Machine-learning estimates, not calculations

formula	method	remark	work of separation W_sep [J m⁻²]
Fm-3m Li2Se(111) on I4/mcm RbN3(100)	ML-r²SCAN+rVV10	-	0.43
cubic DyH2(111)/cubic AuZn(110)	ML-r²SCAN+rVV10	-	2.08
Pm-3m ThRh3(100) on P-4m2 Ga2AsP(100) [zincblende (110)]	ML-r²SCAN+rVV10	this method failed a lab check: work of separation	4.13
orthorhombic Ru2Si(001)/hexagonal Ru(10-11)	ML-r²SCAN+rVV10	-	4.88
P6/mmm HfB2(10-11) on P4/mbm V3B2(100)	ML-r²SCAN+rVV10	-	4.64
cubic Mg2Si(110)/trigonal SnS2(0001)	ML-r²SCAN+rVV10	-	0.98
cubic FeCo(110)/orthorhombic CaPtO3(010)	ML-r²SCAN+rVV10	this method failed a lab check: work of separation	2.88
cubic Ti3AlN(110)/tetragonal NbP(101)	ML-r²SCAN+rVV10	-	4.54
cubic TbAs(100)/hexagonal PtSn(10-10)	ML-r²SCAN+rVV10	-	1.16
cubic Ir(110)/tetragonal La2O2Te(102)	ML-r²SCAN+rVV10	this method failed a lab check: work of separation	1.62
hexagonal NbSi2(0001)/monoclinic MgV2O6(001)	ML-r²SCAN+rVV10	this method failed a lab check: work of separation	1.34
orthorhombic TaB(001)/hexagonal WN(0001)	ML-r²SCAN+rVV10	-	5.96